Predictions of a model fitted to DFT (not simulated directly).

## monoclinic Ag37 Ga5 In2 Mg12 (C2, No. 5), V_Mg^{0} center, Mg-rich
ML-r²SCAN+rVV10 results
energy of formation: 1.07 eV

## trigonal C4 Mo3 Ta5 (P3m1, No. 156), V_C^{0} center, C-rich
ML-DFT (r2SCAN) results
energy of formation: 1.67 eV